Output of a DFT surrogate for possibly hypothetical materials:

Within ML-r2SCAN+rVV10, TiN (100) [Fm-3m] on MgGeAs2 (100) [I-42d] is found to have an interface dipole of -1.7 eV.
Within ML-r2SCAN+rVV10, ZnF2 (101) [P42/mnm] on Gd2Ti2O7 (110) [Fd-3m] is found to have an interface dipole of 1.4 eV.
InGaAs2 (112) [P-4m2] [zincblende (110)] on SrP (10-10) [P-62m] was studied in ML-r2SCAN+rVV10, where its interface dipole equals 1.8 eV.
Within ML-r2SCAN+rVV10, MoO2 (010) [P21/c] on MgSe (100) [Fm-3m] is found to have an interface dipole of 1.4 eV.
K2Te (111) [Fm-3m] on TlCl (110) [Pm-3m], lattice match 2 was studied in ML-r2SCAN+rVV10, where its interface dipole equals -1.4 eV.
LuS (100) [Fm-3m] on PbS (100) [Fm-3m] was studied in ML-r2SCAN+rVV10, where its interface dipole equals -1.0 eV.
WS2 (0001) [P63/mmc] on PbSe (100) [Fm-3m] was studied in ML-r2SCAN+rVV10, where its interface dipole equals 0.1 eV.
BaSnO3 (100) [Pm-3m] on BaZnOS (011) [Cmcm], lattice match 2 was studied in ML-r2SCAN+rVV10, where its interface dipole equals 0.2 eV.
Within ML-r2SCAN+rVV10, AlTaO4 (010) [Pbcn] on TeO2 (100) [P41212] is found to have an interface dipole of 0.9 eV.
Tb (10-10) [P63/mmc] on Ag2BaSnSe4 (010) [I222] was studied in ML-r2SCAN+rVV10, where its interface dipole equals -1.2 eV.
Te2O5 (100) [P21] on Si (110) [Fd-3m], lattice match 2 was studied in ML-r2SCAN+rVV10, where its interface dipole equals 1.6 eV.
P21/m PbTi3O7(001) on R-3m ScAlCO(01-12) was studied in ML-r2SCAN+rVV10, where its interface dipole equals 0.8 eV.
BaZrO3 (110) [Pm-3m] on GdGaO3 (100) [Pnma] was studied in ML-r2SCAN+rVV10, where its interface dipole equals -0.4 eV.
Bi2Se3 (0001) [R-3m] on Si3Ge (112) [P-4m2] [diamond structure (110)] was studied in ML-r2SCAN+rVV10, where its interface dipole equals 0.3 eV.
Pm-3m TiRu(100) on P-3m1 CaZn2P2(0001) was studied in ML-r2SCAN+rVV10, where its interface dipole equals -0.1 eV.
IrP3 (110) [Im-3] on MgF2 (110) [P42/mnm] was studied in ML-r2SCAN+rVV10, where its interface dipole equals -0.1 eV.
Within ML-r2SCAN+rVV10, FeP2 (101) [Pnnm] on Zr3GeO8 (001) [I-42m] is found to have an interface dipole of 0.4 eV.
Within ML-r2SCAN+rVV10, Fm-3m ZrO2(110) on Pm-3m Ca3SnO(110) is found to have an interface dipole of -0.1 eV.
P63/mmc NiSb(10-11) on Pnma SrY2O4(001) was studied in ML-r2SCAN+rVV10, where its interface dipole equals 1.4 eV.
NbAs (101) [I41md] on AgScO2 (01-12) [R-3m] was studied in ML-r2SCAN+rVV10, where its interface dipole equals 0.8 eV.
P-4m2 CdZnTe2(100) [zincblende (110)] on R-3m RbLaO2(10-14) was studied in ML-r2SCAN+rVV10, where its interface dipole equals 1.7 eV.
Cu2ZnSiS4 (010) [Pmn21] on SiGe (110) [F-43m] was studied in ML-r2SCAN+rVV10, where its interface dipole equals -0.3 eV.
LaAlO3 (01-12) [R-3c] on CuGaS2 (101) [I-42d] was studied in ML-r2SCAN+rVV10, where its interface dipole equals -2.6 eV.
Te (10-10) [P3121] on La2Si2O7 (011) [P21/c] was studied in ML-r2SCAN+rVV10, where its interface dipole equals 1.2 eV.